Estimates, from a fitted model

Each compound, then its ML-estimated atomic volume [Å³ per atom]
Na₄CoBiO₅ is 14.4
Lu₃Ni₆O₂ is 13.4
BaCu₂P₄ is 19.0
CaSm₂PdO₅ is 13.4
Sr2EuReO6 is 14.1
Cu2H12C5Br3Ti is 12.2
Tl2MgSe2O is 24
Cs₄V₆Te₃O₂₄ is 17.2